A fitted model's guesses for real and hypothetical materials

ML-r²SCAN+rVV10 run on monoclinic CrBa5O5 (C2/m) finished: vibrational energy at 0 K = 37 meV/atom
ML-r²SCAN run on orthorhombic Co3Cs2S4 (Ibam) finished: vibrational energy at 0 K = 32 meV/atom
ML-r²SCAN+rVV10 run on hexagonal Sr3AsN (P63/mmc) finished: vibrational energy at 0 K = 31 meV/atom
ML-r²SCAN run on cubic Cr9Si8Te4O36 (P23) finished: vibrational energy at 0 K = 86 meV/atom
ML-r²SCAN run on trigonal ordered Zn0.5Mg0.5Se (P3m1) finished: vibrational energy at 0 K = 32 meV/atom
ML-r²SCAN+rVV10 run on trigonal Ag3CsS2 (P-3m1) finished: vibrational energy at 0 K = 24 meV/atom
ML-r²SCAN+rVV10 run on triclinic PtSnMgRb2S5 (P-1) finished: vibrational energy at 0 K = 34 meV/atom
ML-r²SCAN run on orthorhombic AlTcB9Ru3 (Cmcm) finished: vibrational energy at 0 K = 90 meV/atom
ML-r²SCAN run on monoclinic SmOF (samarium oxyfluoride) (P21/c) finished: vibrational energy at 0 K = 51 meV/atom
ML-r²SCAN run on Sr2Gd(BO3)2Cl (P21/m) finished: vibrational energy at 0 K = 80 meV/atom
ML-r²SCAN run on B4SnO7 (Pmn21) finished: vibrational energy at 0 K = 118 meV/atom
ML-r²SCAN run on rhombohedral SbMg2HfO6 (R3) finished: vibrational energy at 0 K = 65 meV/atom